| formula | symmetry | method | predicted VBM–CBM gap [eV] |
|---|---|---|---|
| C28Mn4N16Ni24O7Te | R3 | ML-HSE | 1.46 |
| KTaSi3B2O12 | Pa-3 | ML-GW (G0W0 from HSE06) | 8.35 |
| Cl6K2LiLu | Fm-3m | ML-DD-RSH-CAM with spin-orbit coupling | 8.74 |
| MoO19Sc6Sr10Te3 | P-1 | ML-G0W0 with spin-orbit coupling | 2.05 |
| YGaSbN | P312 | ML-HSE | 0.53 |
| CaSr3Ga8(SeO3)16 | P1 | ML-HSE | 5.43 |
| C5Cr4Fe6Pa10 | Immm | ML-HSE | 0.00 |
| Ca3LaSe4 | I4/mmm | ML-HSE | 0.00 |
| HN3Sc4 | Pm-3m | ML-HSE | 0.00 |
| GeIn2S3Se3Si | P-31m | ML-DD-RSH-CAM with spin-orbit coupling | 1.47 |
| Bi2O7Pb4 | P-1 | ML-DD-r²SCANH with spin-orbit coupling | 3.11 |
| O6Pd3Te | Ia-3 | ML-HSE | 0.00 |